Rough figures, taken from calculations and perturbed at random.

Approximate r2SCAN | the C–C complex (C_O–C_Si) in α-quartz silicon(IV) oxide (remark: C_O–C_Si(-2) has rearranged away from the named sites) | transition level above valence band (0/-2) | 5.4 eV
For the transition level above valence band (+3/+1) for C on O's site in monoclinic HfO2 (P21/c), the approximate HSE06 value is 3.2 eV.
The approximate HSE06 prediction for the transition level above valence band (+1/0) of a vacancy of As next to a vacancy of In in CuAu-I ordered InGaAs2 (P-4m2, an ordered alloy) is 0.3 eV.
For a missing Be atom (V_Be) in wurtzite beryllium monoxide, approximate HSE06 gives the transition level above valence band (+1/0) as about 1.24 eV.
The transition level above valence band (+1/0) obtained with approximate HSE06 for the B–Li complex (B_Be–Li_Be) in α-beryllium monoxide is 0.06 eV.
For Ti on Zr's site next to a vacancy of Zr in monoclinic ZrO2 (P21/c) (remark: the host may rearrange around Ti_Zr–v_Zr(-2); Ti_Zr–v_Zr can rearrange into a lower defect), the transition level above valence band (-2/-4) at the approximate r2SCAN level of theory is 1.66 eV.
The approximate r2SCAN result for the transition level above valence band (+2/+1) of the C–H complex (C_B–H_i) in zincblende boron nitride is about 1.17 eV.
In approximate HSE06, the transition level above valence band (+3/+2) associated with the Al–N complex (Al_Ga–N_i) in gallium mononitride (GaN) is 0.07 eV.
System: C on O's site next to P on Si's site in α-quartz SiO2 (P3221) (remark: C_O–P_Si(-1) is lower with its parts further apart); functional: approximate PBE0; transition level above valence band (0/-1): 5.8 eV.
Modelling the O–vacancy complex (O_N–V_N) in aluminium nitride (AlN) with approximate HSE06, one finds that the transition level above valence band (+2/+1) is 3.45 eV.
Note on the Y–Y complex (Y_Zr–Y_Zr) in zircon (ZrSiO4): transition level above valence band (0/-1) with approximate r2SCAN is 0.5 eV.
